Predictions of a model fitted to DFT for known or invented materials (not first-principles results).

When the (1 1 2) surface of Hf₄IrGa₁₁ in P4mm is calculated with ML-r²SCAN, the specific surface energy is 1.26 J m-2.
We ran ML-r2SCAN+rVV10 on the (0 1 1) surface of Na₆Bi₂O in Amm2 and found that its specific surface energy is 0.42 J m-2.
We ran ML-r²SCAN on the (100) surface of Na3BiIn2Se6 in P-1 and found that its specific surface energy is 0.27 J m-2.
We ran ML-r²SCAN on the (001) surface of Au2InSn2 in P21/m and found that its specific surface energy is 0.55 J m-2.
When the (0 1 1) surface of Fe₂IrBe in Imma is calculated with ML-r²SCAN, the specific surface energy is 2.47 J m-2.
We ran ML-r²SCAN on the (001) surface of Y3NiHfN5 in P-1 and found that its specific surface energy is 1.16 J m-2.
We ran ML-r²SCAN on the (3 1 1̄) surface of Mn₉Fe₂N₈ in C2/m and found that its specific surface energy is 1.14 J m-2.
When the (1 3 1) surface of Pd₂AsSe₃ in C2/m is calculated with ML-r²SCAN, the specific surface energy is 0.38 J m-2.
When the (101) surface of Ta16RhIn47 in I4/mmm is calculated with ML-r²SCAN, the specific surface energy is 0.96 J m-2.
When the (1 1̄ 0) surface of Pd₄Cu₅Ge in P1̄ is calculated with ML-LDA, the specific surface energy is 1.74 J m-2.
We ran ML-r²SCAN on the (1 0 0) surface of LiIn₄AlSe₈ in P4̄2m and found that its specific surface energy is 0.45 J m-2.
When the (0 1 1) surface of Cs₉Si₃Te₉As₂S₃ in P2/c is calculated with ML-r2SCAN+rVV10, the specific surface energy is 0.23 J m-2.
We ran ML-r2SCAN+rVV10 on the (1 0 0) surface of C₂₄H₂₀Pt₂N₈Se₁₆ in P1̄ and found that its specific surface energy is 0.15 J m-2.
We ran ML-r²SCAN on the (1 0 0) surface of CrInPd₂Au₄ in P4/mmm and found that its specific surface energy is 1.19 J m-2.
We ran ML-r²SCAN on the (111) surface of V7Mn3Si20 in Pmmm and found that its specific surface energy is 2.02 J m-2.
When the (011̄8) surface of MgZnAl₄O₈ in R3m is calculated with ML-r²SCAN, the specific surface energy is 1.69 J m-2.
When the (101̄1) surface of NiB₂C in R3̄m is calculated with ML-r²SCAN, the specific surface energy is 1.64 J m-2.
We ran ML-r²SCAN on the (121) surface of Cu2PtZn3 in Immm and found that its specific surface energy is 1.30 J m-2.
When the (202̄1) surface of LaPt₄Zn₆ in P6̄m2 is calculated with ML-r²SCAN, the specific surface energy is 1.23 J m-2.
When the (2 1 1) surface of Sc₃Nb₂Fe₈Au₂ in I4̄ is calculated with ML-r²SCAN, the specific surface energy is 2.05 J m-2.
We ran ML-r²SCAN on the (0 1 0) surface of BaLaTa₂O₃N₃ in P1 and found that its specific surface energy is 1.39 J m-2.
When the (0 1 0) surface of BaZn₂AlSi in Imm2 is calculated with ML-r²SCAN, the specific surface energy is 0.91 J m-2.
When the (1 1 0) surface of In₃CoNiGeC in F4̄3m is calculated with ML-r²SCAN, the specific surface energy is 0.89 J m-2.
We ran ML-r2SCAN+rVV10 on the (2 3 0) surface of ZrRuP₂ in Pbcm and found that its specific surface energy is 1.74 J m-2.